Machine-learning estimates, not calculations

Within ML-r2SCAN, the -2 state of Se_O–V_O pair in Al2O3 (space group R-3c) (corundum) is found to have a migration energy of 5.38 eV.
The +3 state of interstitial As in HfZrO4 (ordered ferroelectric) was studied in surrogate r2SCAN, where its migration enthalpy equals 1.84 eV.
Within ML-estimated r2SCAN, Mo on Si moving with a neighbouring V_Si in TiSi2 (space group Fddd) (C54) is found to have a rate-limiting migration barrier of 1.63 eV.
Interstitial Cr atoms in the 0 charge state in bulk hexagonal BN was studied in ML-predicted r2SCAN, where its rate-limiting migration barrier equals 0.22 eV.